Within ML-r2SCAN meta-GGA, LuNbO4 (P2/c) is found to have a band gap pressure coefficient of 0 meV/GPa. Within ML-r2SCAN+U, monoclinic Ag2MoO6P (C2/m) is found to have a band gap pressure coefficient of -6 meV/GPa. Within ML-r2SCAN meta-GGA, orthorhombic samarium indium sulfide (SmInS3) (Pna21) (remark: 4f levels left out) is found to have a band gap pressure coefficient of -16 meV/GPa. hexagonal aluminum gallium sulfide (AlGaS3) (P61) was studied in ML-r2SCAN meta-GGA, where its band gap pressure coefficient equals 9 meV/GPa. MgB2S4 (P21/c) was studied in ML-r2SCAN meta-GGA, where its band gap pressure coefficient equals -36 meV/GPa. monoclinic magnesium strontium oxide (Mg2Sr3O8) (C2/m) was studied in ML-r2SCAN+U, where its band gap pressure coefficient equals 20 meV/GPa. Rh2N3O4F (P-1) was studied in ML-r2SCAN+U+rVV10, where its band gap pressure coefficient equals -11 meV/GPa. Within ML-r2SCAN meta-GGA, rhombohedral potassium calcium fluoride (K4CaF6) (R-3c) is found to have a band gap pressure coefficient of 132 meV/GPa. Within ML-r2SCAN meta-GGA, monoclinic magnesium mercury aluminum sulfide (Mg2HgAlS4) (P21/c) is found to have a band gap pressure coefficient of 22 meV/GPa. Within ML-r2SCAN meta-GGA, orthorhombic Ho2Ge2O7 (C2221) (remark: 4f levels left out) is found to have a band gap pressure coefficient of 30 meV/GPa. orthorhombic magnesium strontium vanadium oxide (MgSr2V2O8) (Amm2) was studied in ML-r2SCAN+U, where its band gap pressure coefficient equals 5 meV/GPa. Within ML-r2SCAN meta-GGA, hexagonal lanthanum beryllium aluminum sulfide (La3BeAlS7) (P63) is found to have a band gap pressure coefficient of -57 meV/GPa. Within ML-r2SCAN meta-GGA, monoclinic Bi9Gd3Se8N4O4 (C2/m) is found to have a band gap pressure coefficient of -28 meV/GPa. Within ML-r2SCAN+rVV10, triclinic N20H32Cl9In3P4 (P1) is found to have a band gap pressure coefficient of 75 meV/GPa. Within ML-r2SCAN meta-GGA, orthorhombic calcium yttrium vanadium selenide (CaYVSe3) (Cmcm) is found to have a band gap pressure coefficient of -14 meV/GPa. rhombohedral magnesium ruthenium fluoride (MgRuF6) (R-3) was studied in ML-r2SCAN+U, where its band gap pressure coefficient equals 2 meV/GPa.